| Crystal | Method | Remark | Conduction band offset (second layer relative to the first layer) [eV] |
|---|---|---|---|
| β-AlₓIn₁₋ₓGaO₃ (x = 0.75)/β-(AlₓIn₁₋ₓ)₂O₃ (x = 0.75) (substrate: β-AlGaO₃(010)) | an ML model of a dielectric-dependent hybrid + SOC | this method failed a lab check | 0.27 |
| potassium tantalate/LaGaₓIn₁₋ₓO₃ (x = 0.75) (substrate: SrZrO₃(001)) | an ML model of a dielectric-dependent hybrid + SOC | this method failed a lab check | 1.45 |
| Y₀.₅Bi₀.₅Sc₀.₇₅Lu₀.₂₅O₃/KₓNa₁₋ₓNbO₃ (x = 0.5) (substrate: GdScO₃(001)) | an ML model of a dielectric-dependent hybrid + SOC | this method failed a lab check | -2.07 |
| LaScO3/BiAl0.25Sc0.75O3 on SrTiO3(001) | an ML model of a dielectric-dependent hybrid + SOC | this method failed a lab check | -1.92 |
| La₀.₅Y₀.₅Sc₀.₇₅Lu₀.₂₅O₃/SrZrₓSn₁₋ₓO₃ (x = 0.75) (substrate: PbZr₀.₇₅Sn₀.₂₅O₃(001)) | an ML model of a dielectric-dependent hybrid + SOC | this method failed a lab check | -0.60 |
| Ba0.5Pb0.5HfO3/LaGa0.5In0.5O3 on Ba0.5Pb0.5TiO3(001) | an ML model of a dielectric-dependent hybrid + SOC | this method failed a lab check | 0.89 |
| Ba₀.₅Ca₀.₅Sn₀.₇₅Ti₀.₂₅O₃/YAlₓIn₁₋ₓO₃ (x = 0.25) (substrate: Ba₀.₅Ca₀.₅Sn₀.₇₅Ti₀.₂₅O₃(001)) | an ML model of a dielectric-dependent hybrid + SOC | this method failed a lab check | 0.84 |
| PbZrₓSn₁₋ₓO₃ (x = 0.25)/SrₓPb₁₋ₓTiO₃ (x = 0.5) (substrate: PrScO₃(001)) | an ML model of a dielectric-dependent hybrid + SOC | this method failed a lab check | -0.52 |
| lanthanum gallate/KₓNa₁₋ₓNbO₃ (x = 0.5) (substrate: PrScO₃(001)) | an ML model of a dielectric-dependent hybrid + SOC | this method failed a lab check | -2.29 |
| Ba0.5Pb0.5TiO3/SrSnO3 on KTa0.75Nb0.25O3(001) | an ML model of a dielectric-dependent hybrid + SOC | this method failed a lab check | 0.40 |
| KTa0.5Nb0.5O3/La0.5Bi0.5Lu0.5Y0.5O3 on Ba0.5Pb0.5SnO3(001) | an ML model of a dielectric-dependent hybrid + SOC | this method failed a lab check | 1.61 |
| SrZrₓSn₁₋ₓO₃ (x = 0.75)/LaₓY₁₋ₓScO₃ (x = 0.5) (substrate: SrSn₀.₅Ti₀.₅O₃(001)) | an ML model of a dielectric-dependent hybrid + SOC | this method failed a lab check | 0.57 |
| LaAlₓSc₁₋ₓO₃ (x = 0.75)/potassium tantalate (substrate: GdScO₃(001)) | an ML model of a dielectric-dependent hybrid + SOC | this method failed a lab check | -2.35 |
| β-AlₓIn₁₋ₓGaO₃ (x = 0.5)/β-(AlₓGa₁₋ₓ)₂O₃ (x = 0.75) (substrate: β-Al₀.₅In₀.₅GaO₃(010)) | an ML model of a dielectric-dependent hybrid + SOC | this method failed a lab check | 1.35 |
| Na0.5Ag0.5TaO3/PbZrO3 on KTaO3(001) | an ML model of a dielectric-dependent hybrid + SOC | this method failed a lab check | 0.09 |
| β-Al0.75In0.25GaO3/β-Al0.5Ga1.5O3 on β-AlGaO3(001) | an ML model of a dielectric-dependent hybrid + SOC | this method failed a lab check | 0.01 |
| β-AlInₓGa₁₋ₓO₃ (x = 0.25)/β-LuInₓGa₁₋ₓO₃ (x = 0.5) (substrate: β-Ga₂O₃(001)) | an ML model of a dielectric-dependent hybrid + SOC | this method failed a lab check | -0.22 |
| NaSbO3/BaTiO3 on PbHf0.25Ti0.75O3(001) | an ML model of a dielectric-dependent hybrid + SOC | this method failed a lab check | 1.17 |
| strontium stannate/SrₓCa₁₋ₓSnO₃ (x = 0.5) (substrate: KTa₀.₅Nb₀.₅O₃(001)) | an ML model of a dielectric-dependent hybrid + SOC | this method failed a lab check | 0.15 |
| KNbO3/Sr0.5Ca0.5Sn0.25Ti0.75O3 on SrTiO3(001) | an ML model of a dielectric-dependent hybrid + SOC | this method failed a lab check | 0.96 |
| lanthanum indate/BaₓCa₁₋ₓSnO₃ (x = 0.5) (substrate: KTaO₃(001)) | an ML model of a dielectric-dependent hybrid + SOC | this method failed a lab check | -1.67 |
| β-In0.5Ga1.5O3/β-AlIn0.5Ga0.5O3 on β-Al0.5In0.25Ga1.25O3(−201) | an ML model of a dielectric-dependent hybrid + SOC | this method failed a lab check | 0.45 |
| β-Al₁.₂₅In₀.₂₅Ga₀.₅O₃/β-Al₀.₇₅In₀.₅Ga₀.₇₅O₃ (substrate: β-Al₁.₅Ga₀.₅O₃(2̄01)) | an ML model of a dielectric-dependent hybrid + SOC | this method failed a lab check | -0.67 |
| SrZrₓSn₁₋ₓO₃ (x = 0.75)/lead metastannate (substrate: K₀.₅Na₀.₅NbO₃(001)) | an ML model of a dielectric-dependent hybrid + SOC | this method failed a lab check | -2.19 |